# Approximate values from a learned model for materials that may not exist

When orthorhombic Mg₄Sb₆N₁₂S (No. 62) (at 300 K) is calculated with ML-r2SCAN, the isotopically pure lattice thermal conductivity is 18.8 W/(m K). When CoAuO2 (P63/mmc) (at 300 K) is calculated with ML-r2SCAN, the isotopically pure lattice thermal conductivity is 78 W/(m K). When rhombohedral RuBa₄O₆ (No. 167) is calculated with ML-r2SCAN, the mean lattice thermal conductivity with one isotope of each element at 300 K by the Boltzmann equation in r2SCAN is 2.76 W/(m K). We ran ML-r2SCAN on Bi2MgZrO6 (P21/c) (at 300 K) and found that its isotopically pure lattice thermal conductivity is 1.88 W/(m K). When orthorhombic Pt₃Nb₂Se₈ (No. 55) is calculated with ML-r2SCAN, the mean lattice thermal conductivity with one isotope of each element at 300 K by the Boltzmann equation in r2SCAN is 8.9 W/(m K). When triclinic Al₈Hg₆PbTe₂₀ (No. 1) (temperature: 300) is calculated with ML-r²SCAN+rVV10, the mean lattice thermal conductivity with one isotope of each element at 300 K by the Boltzmann equation in r2SCAN is 0.64 W/(m K). We ran ML-r²SCAN+rVV10 on monoclinic Ta₂RbCs₂Sb₂S₁₂ (No. 7) (at 300 K) and found that its isotopically pure lattice thermal conductivity is 0.37 W/(m K). When triclinic ordered Mg₀.₂₅Hg₀.₇₅As₄ (No. 1) (temperature: 300) is calculated with ML-r2SCAN, the mean lattice thermal conductivity with one isotope of each element at 300 K by the Boltzmann equation in r2SCAN is 0.52 W/(m K). We ran ML-r²SCAN+rVV10 on orthorhombic Cd₃CaS₄ (No. 31) (at 300 K) and found that its isotopically pure lattice thermal conductivity is 3.2 W/(m K). We ran ML-r2SCAN on monoclinic Bi₈GaSc₇Ca₁₆O₄₈ (No. 14) (at 300 K) and found that its isotopically pure lattice thermal conductivity is 3.07 W/(m K). We ran ML-r2SCAN on triclinic PtBi₄ZnRa₈O₁₉ (No. 2) (at 300 K) and found that its isotopically pure lattice thermal conductivity is 0.96 W/(m K). We ran ML-r2SCAN on Cs3PO4 (Pnma) (temperature: 300) and found that its mean lattice thermal conductivity with one isotope of each element at 300 K by the Boltzmann equation in r2SCAN is 0.50 W/(m K). We ran ML-r²SCAN+U on trigonal CrSrAsO₆ (No. 149) (at 300 K) and found that its isotopically pure lattice thermal conductivity is 5.1 W/(m K). We ran ML-r2SCAN on trigonal RhCsRb₂H₆ (No. 164) (at 300 K) and found that its isotopically pure lattice thermal conductivity is 2.14 W/(m K). When rhombohedral AuSbF₆ (No. 148) (at 300 K) is calculated with ML-r2SCAN, the isotopically pure lattice thermal conductivity is 0.90 W/(m K). When tetragonal Mo₄Al₆ZrO₂₃ (No. 119) (temperature: 300) is calculated with ML-r2SCAN, the mean lattice thermal conductivity with one isotope of each element at 300 K by the Boltzmann equation in r2SCAN is 5.4 W/(m K).